crystal & method & remark & ideal work of separation (W$_{sep}$) [J/m²] \\
\hline
Pd(001) on MoB(112) (α-MoB structure) & ML-r²SCAN+rVV10 & this method failed a lab check & 4.28 \\
Al-terminated Ti$_3$AlC$_2$ (0001)–Li (110) interface & ML-r²SCAN+rVV10 & this method failed a lab check & 1.79 \\
TiAl(101) on InTaO4(010) (wolframite structure) & ML-r²SCAN+rVV10 & this method failed a lab check & 2.40 \\
TiC (001)–Ta (110) interface & ML-r²SCAN+rVV10 & this method failed a lab check & 3.99 \\